Machine-learning estimates, not calculations

{"formula": "LaAlO3", "case": "+2 state of Be_int, rhombohedral", "xc": "ML-estimated r2SCAN", "migration enthalpy [eV]": 1.31}
{"formula": "Rh", "sg": "Fm-3m", "case": "Be migration by the vacancy mechanism, fcc, on Rh's site, paired with a vacancy of Rh", "xc": "estimated r2SCAN", "migration enthalpy [eV]": 1.33}
{"formula": "GaN", "case": "W_Ga-V_Ga pair carrying total charge -3, wurtzite", "xc": "ML-predicted r2SCAN", "kinetic barrier to long-range diffusion [eV]": 2.43}
{"formula": "GaSb", "sg": "F-43m", "case": "Pd atom at an interstitial site [+2], zinc-blende", "xc": "ML-estimated r2SCAN", "activation energy for migration [eV]": 0.6}
{"formula": "NiSi", "sg": "Pnma", "case": "vacancy-mediated P_Ni (V_Ni partner), orthorhombic", "xc": "ML-estimated r2SCAN", "kinetic barrier to long-range diffusion [eV]": 2.2}
{"formula": "CdTe", "sg": "F-43m", "case": "I migration by the interstitial mechanism, zinc-blende, charge -1", "xc": "ML-HSE06", "diffusion barrier [eV]": 0.85}
{"formula": "SiC", "sg": "F-43m", "case": "0 state of N(Si) diffusing via V(Si), 3C", "xc": "ML-predicted HSE06", "rate-limiting migration barrier [eV]": 6.42}
{"formula": "zircon, ZrSiO4", "case": "+2 state of interstitially diffusing Nb", "xc": "estimated HSE06", "migration enthalpy [eV]": 1.05}
{"formula": "orthorhombic Si2N2O", "case": "interstitially diffusing Sn in the +2 charge state", "xc": "estimated HSE06", "migration barrier [eV]": 0.9}
{"formula": "InGaAs2", "case": "diffusing Ru interstitials in charge state +1, ordered zinc-blende", "xc": "ML-estimated r2SCAN", "hopping barrier for long-range diffusion [eV]": 0.58}
{"formula": "rock-salt TaC", "case": "vacancy-mediated Sn_Ta (V_Ta partner)", "xc": "estimated r2SCAN", "activation energy for migration [eV]": 4.81}
{"formula": "wurtzite BeO", "case": "Ti_int, q = 0", "xc": "surrogate r2SCAN", "long-range migration barrier [eV]": 1.01}
{"formula": "zinc-blende ZnTe", "case": "Te-site C with an adjacent Te vacancy in charge state -1", "xc": "ML-predicted r2SCAN", "activation energy for migration [eV]": 2.03}
{"formula": "GaAs", "sg": "F-43m", "case": "Cr atom at an interstitial site in the +2 charge state, zinc-blende", "xc": "ML-HSE06", "activation energy for migration [eV]": 0.77}
{"formula": "rutile SnO2", "case": "interstitial As atoms carrying total charge +1", "xc": "estimated r2SCAN", "migration barrier [eV]": 0.82}
{"formula": "Cu2O", "sg": "Pn-3m", "case": "migration of interstitial W, cuprite, charge +1", "xc": "estimated r2SCAN", "migration barrier [eV]": 0.76}
{"formula": "CoSi2", "case": "Cu_Si + V_Si complex, fluorite-type", "xc": "ML-r2SCAN", "migration energy [eV]": 1.67}
{"formula": "La2O3", "sg": "P-3m1", "case": "interstitial Pd diffusion, hexagonal, charge +2", "xc": "ML-estimated r2SCAN", "energy barrier for diffusion (excluding formation) [eV]": 1.5}
{"formula": "C", "sg": "Fd-3m", "case": "W interstitial in the +2 charge state, diamond-cubic", "xc": "surrogate r2SCAN", "activation energy for migration [eV]": 3.51}
{"formula": "wurtzite ZnO", "case": "+2 state of Re atom at an interstitial site", "xc": "estimated r2SCAN", "migration barrier [eV]": 0.98}
{"formula": "HfZrO4", "sg": "Pc", "case": "interstitial Ta diffusion, ordered ferroelectric, charge +5", "xc": "surrogate HSE06", "migration barrier [eV]": 2.5}
{"formula": "InP", "sg": "F-43m, cubic", "case": "vanadium interstitial migration, zinc-blende, q = +2", "xc": "estimated HSE06", "migration barrier [eV]": 1.41}
{"formula": "SrTiO3", "sg": "I4/mcm", "case": "migration of interstitial nickel, tetragonal, charge 0", "xc": "estimated r2SCAN", "kinetic barrier to long-range diffusion [eV]": 1.31}
{"formula": "WSe2", "case": "diffusing Ni interstitials [+2], bulk 2H", "xc": "surrogate HSE06", "kinetic barrier to long-range diffusion [eV]": 1.04}
{"formula": "ZnSe", "sg": "F-43m", "case": "interstitial Ga atoms carrying total charge +1, zinc-blende", "xc": "ML-r2SCAN", "migration enthalpy [eV]": 0.91}
{"formula": "bixbyite Sc2O3", "case": "diffusing Be interstitials, q = +2", "xc": "ML-predicted r2SCAN", "activation energy for migration [eV]": 1.81}
{"formula": "β-Si3N4", "case": "S atom at an interstitial site carrying total charge +2", "xc": "estimated r2SCAN", "energy barrier for diffusion (excluding formation) [eV]": 0.68}
{"formula": "BN", "case": "Cr(i) [+2], zinc-blende", "xc": "estimated r2SCAN", "energy barrier for diffusion (excluding formation) [eV]": 2.4}
{"formula": "TiO2", "sg": "P42/mnm", "case": "platinum migration by the interstitial mechanism, rutile, charge +4", "xc": "estimated r2SCAN", "rate-limiting migration barrier [eV]": 1.82}
{"formula": "wurtzite AlN", "case": "interstitial Hf [+4]", "xc": "ML-estimated r2SCAN", "long-range migration barrier [eV]": 1.86}
{"formula": "ZrO2", "sg": "P21/c", "case": "Mo on interstitial sites carrying total charge +4, monoclinic", "xc": "estimated r2SCAN", "migration enthalpy [eV]": 2.22}
{"formula": "hafnon, HfSiO4", "case": "interstitial N atoms in the +1 charge state", "xc": "ML-predicted HSE06", "migration enthalpy [eV]": 1.86}